Machine-learning estimates, not calculations

P4<sub>1</sub>32 Nb<sub>3</sub>Al<sub>2</sub>C(100)/P-3m1 La<sub>2</sub>O<sub>2</sub>S(0001) junction
functional: surrogate r2SCAN+rVV10
remark: this method failed a lab check: work of separation
work of separation W<sub>sep</sub>: 1.5 J/m^2